Rough figures, taken from calculations and perturbed at random

Crystal; System; Functional; Remark; Result
zinc-blende ZnS; vacancy-mediated Na_Zn (V_Zn partner) in charge state -3; approximate r2SCAN; "The guest and the vacancy have formal charges of one sign, so they may repel, and be kept together only by the definition; In r2SCAN a form with the empty site further from the guest, or the host further rearranged, lies up to 0.3 eV below the lowest compact form; The r2SCAN search in 216 sites also met a path whose top is at only about 0.9 eV"; hopping barrier for long-range diffusion (in all three dimensions) 1.75 eV
GeO2; interstitial Ru atoms carrying total charge +2, α-quartz, unpaired electrons: 2; approximate r2SCAN; "If the spin changes on the way, to 4 unpaired electrons, the barrier in r2SCAN could be as low as 0.44 eV; If the spin changes on the way, to 4 unpaired electrons, the barrier in HSE06 could be as low as 0.42 eV"; migration barrier (along [0 0 1]) 0.67 eV